These calculated values have been blurred a little, so none is exact

With approximate HSE06, we obtain for a complex of a F_O substitution and substitutional silicon on the hafnium sublattice in polar orthorhombic HfO2 (remark: some electrons of F_O–Si_Hf(-3) may be the host's own; some electrons of F_O–Si_Hf(-5) may be the host's own; F_O–Si_Hf(-5) may not be converged; the host may rearrange around F_O–Si_Hf(-5)) a -3/-5 charge-state transition energy above the VBM of 5.75 eV. Calculations on the Cu-on-Ga substitution immediately neighbouring the Si_As substitutional defect in zinc-blende GaAs with approximate HSE06 (remark: Cu_Ga–Si_As can rearrange into a lower defect) yield a ε(-2/-3) referenced to the valence band edge of 1.78 eV. Calculations on a single N interstitial adjacent to the Sc_Al substitutional defect in wurtzite AlN (P63mc) with approximate HSE06 yield a location of ε(0/-1) above the valence band edge of 3.08 eV. With approximate HSE06, we obtain for Ge vacancy in SiGe, ordered as zinc blende (the real alloy is random) (remark: v_Ge(0) can rearrange into a lower defect; v_Ge(-1) can rearrange into a lower defect) a E(0/-1) − E_VBM of 0.58 eV. With approximate HSE06, we obtain for P in place of one Si atom next to the Si vacancy in diamond cubic Si (Fd-3m) a transition level above valence band (+1/0) of 0.16 eV. Calculations on a Cl atom occupying an O site next to interstitial F in monoclinic ZrO2 with approximate HSE06 yield a ε(+2/0) − E_V of 1.69 eV. With approximate HSE06, we obtain for Zn substituting for Al beside a Hf_Al substitution in sapphire (Al2O3) a +1/0 charge-state transition energy above the VBM of -0.29 eV. Calculations on Mg on Ti's site next to Nb on Ti's site in tetragonal SrTiO3 with approximate HSE06 (remark: sensitive to the host's soft mode; the perfect host can distort, which the reference lacks; the host may rearrange around Mg_Ti–Nb_Ti(+1)) yield a ε(+1/-1) above the valence band maximum of 0.53 eV. With approximate HSE06, we obtain for the N-on-O substitution next to the Al_Si substitutional defect in Si2N2O (Cmc21) a transition level above valence band (-1/-2) of 3.24 eV. With approximate HSE06, we obtain for F on O's site in hafnon (HfSiO4) (remark: the host may rearrange around F_O(-1)) a +1/-1 ionization level above the VBM of 5.39 eV. Calculations on interstitial oxygen paired with interstitial oxygen in beta-Si3N4 (P63/m) with approximate HSE06 (remark: O_i–O_i can rearrange into a lower defect) yield a thermodynamic charge transition level (0/-1) from the valence band of 2.14 eV. With approximate HSE06, we obtain for substitutional N on the O site as a nearest neighbour of Ga occupying one Sn site in rutile SnO2 (remark: Ga_Sn–N_O(+3) has rearranged away from the named sites) a location of ε(+3/-1) above the valence band edge of 1.68 eV. Calculations on a nearest-neighbor pair of a Si atom occupying an In site and a C_O substitution in bixbyite In2O3 (Ia-3) with approximate HSE06 (remark: C_O–Si_In(+4) has rearranged away from the named sites; C_O–Si_In(+3) has rearranged away from the named sites) yield a ε(+4/+3) above the valence band maximum of 1.63 eV. With approximate HSE06, we obtain for a nearest-neighbor pair of an antimony atom occupying a germanium site and a S_Ge substitution in germanium (remark: at or just beyond a band edge in HSE06) a transition level above valence band (+1/-1) of 1.34 eV. Calculations on Al on the Ga sublattice and the In vacancy on neighbouring sites in InGaZnO4 (P2/m) (an ordered alloy) with approximate HSE06 (remark: the host may rearrange around Al_Ga–v_In(0); Al_Ga–v_In(-2) can rearrange into a lower defect; Al_Ga–v_In can rearrange into a lower defect) yield a 0/-2 thermodynamic level (from VBM) of 1.12 eV. Calculations on a complex of an O atom occupying a C site and a H atom at an interstitial site in 4H-SiC with approximate HSE06 yield a thermodynamic charge transition level (+1/-1) from the valence band of 2.93 eV. Calculations on germanium in place of one lanthanum atom paired with a hydrogen interstitial in hexagonal La2O3 with approximate HSE06 (remark: the host may rearrange around Ge_La–H_i(0); the host may rearrange around Ge_La–H_i(-2)) yield a thermodynamic charge transition level (0/-2) from the valence band of 4.46 eV. Calculations on a complex of substitutional magnesium on the hafnium sublattice and yttrium substituting for hafnium in Hf0.5Zr0.5O2 in hafnia's polar orthorhombic form, with Hf and Zr in alternate (001) planes with approximate HSE06 (remark: Mg_Hf–Y_Hf(-3) can rearrange into a lower defect; Mg_Hf–Y_Hf can rearrange into a lower defect) yield a position of the -1/-3 level above the VBM of 1.53 eV. With approximate HSE06, we obtain for an extra H atom between lattice sites immediately neighbouring the Si monovacancy in α-quartz SiO2 (remark: v_Si–H_i(-1) may not be converged) a -1/-2 level, VBM-referenced of 4.92 eV. With approximate HSE06, we obtain for N on Se's site next to N on Se's site in zinc-blende ZnSe (remark: the host may rearrange around N_Se–N_Se(+2)) a location of ε(+2/-2) above the valence band edge of 0.86 eV. With approximate HSE06, we obtain for one F atom in an interstitial position immediately neighbouring the H_i defect in wurtzite GaN (P63mc) (remark: F_i–H_i can rearrange into a lower defect) a thermodynamic charge transition level (+1/0) from the valence band of 0.11 eV. Calculations on the Fe_Ga-Mg_Ga complex in β-Ga2O3 with approximate HSE06 yield a transition level above valence band (+1/0) of 0.85 eV.